# A fitted model's guesses (not simulated directly)

- cesium hexachlorotellurate(IV) (P2₁/c, No. 14): ML-r²SCAN+rVV10 elastic stiffness C33 22 GPa
- NaMn3(HPSe4)2(PSe4) (C2/c): ML-r²SCAN+U elastic stiffness C33 40 GPa
- K₂FI₂O₆Br (Pca2₁, No. 29): ML-r2SCAN elastic stiffness C33 38 GPa
- Ag₂TiV₂Te₆ (C2/m, No. 12): ML-r²SCAN+rVV10 elastic stiffness C33 69 GPa
- Mg₃SeO₂ (Pc, No. 7): ML-r2SCAN elastic stiffness C33 131 GPa
- Ga₈CoB₄ (P42₁2, No. 90): ML-r2SCAN elastic stiffness C33 216 GPa
- Mg2Pd5SiNi2 (P4/mbm): ML-r2SCAN elastic stiffness C33 218 GPa
- ZrSc₁₄Fe₃Au₇ (R3̄m, No. 166): ML-r2SCAN elastic stiffness C33 138 GPa
- Y2Cu5Si4 (Fmmm): ML-r2SCAN elastic stiffness C33 211 GPa
- Mg₃CuIr₃Rh₅ (P4/nmm, No. 129): ML-r2SCAN elastic stiffness C33 267 GPa
- Y2ZrReN (P4/mmm): ML-r2SCAN elastic stiffness C33 273 GPa
- AgP (P1̄, No. 2): ML-r2SCAN elastic stiffness C33 111 GPa
- Ba₂Sr₃Th₁₀Te₂₅ (I4̄2m, No. 121): ML-r²SCAN+rVV10 elastic stiffness C33 87 GPa
- Sc₁₂Ni₃GeS₁₁O₉ (C2/m, No. 12): ML-r2SCAN elastic stiffness C33 144 GPa
- FeNi₂Ga₄ (I4/mmm, No. 139): ML-r2SCAN elastic stiffness C33 204 GPa
- KCuHgSiSe₄ (P2/c, No. 13): ML-r2SCAN elastic stiffness C33 51 GPa